Rough figures, taken from calculations and perturbed at random.

The approximate HSE06 Eb (neutral defects, positive means attraction) for Al on Zn's site next to Li on Zn's site in InGaZnO4 (P2/m, an ordered alloy) is 2.8 eV.
Property: Eb (neutral defects, positive means attraction); system: the B_Si–C_N pair in sinoite (disilicon dinitride oxide) (remark: B_Si–C_N can rearrange into a lower defect); approximate HSE06 value: about 1.02 eV.
The table lists the approximate HSE06 Eb (neutral defects, positive means attraction) for the Fe_Ga–Sn_Ga pair in hexagonal gallium nitride as 1.2 eV.
Turning to the Si_C–Si_C pair in 4H-silicon carbide, the approximate HSE06 Eb (neutral defects, positive means attraction) amounts to about 0.1 eV.
For the Eb (neutral defects, positive means attraction) for the F_N–P_N pair in wurtzite gallium nitride (No. 186), the approximate HSE06 value is about 1.20 eV.
Entry for Ga on Al's site next to Y on Al's site in wurtzite AlN (P63mc): approximate HSE06 Eb (neutral defects, positive means attraction) = about 0.1 eV.
Note on the B_Si–Co_i pair in c-silicon: Eb (neutral defects, positive means attraction) with approximate HSE06 is about 1.38 eV.
Approximate HSE06 puts the Eb (neutral defects, positive means attraction) for the Si_La–Sr_La pair in hexagonal lanthana at about 5.15 eV.
The Eb (neutral defects, positive means attraction) obtained with approximate HSE06 for the V_O–H_i pair in B4 zinc oxide (remark: the atom fills the vacancy) is 1.16 eV.
Approximate HSE06 predicts the Eb (neutral defects, positive means attraction) for the Fe_Ga–Li_i pair in wurtzite gallium nitride (No. 186) to be about 1.06 eV.
For the Eb (neutral defects, positive means attraction) of Ga on Cd's site next to interstitial H in zinc-blende CdTe (F-43m), approximate HSE06 yields 1.7 eV.
For a system consisting of the Al_Ge–N_O pair in rutile germania (No. 136), the approximate HSE06 Eb (neutral defects, positive means attraction) is about 0.15 eV.
